Surrogate-model predictions

* P63/mmc CuS(0001) on P-6m2 MoP(10-10): surrogate r²SCAN+rVV10 interfacial work of separation 1.6 J m-2
* AgBr (100) [Fm3̄m]/Rb₂Se (111) [Fm3̄m] interface: surrogate r²SCAN+rVV10 interfacial work of separation 0.46 J m-2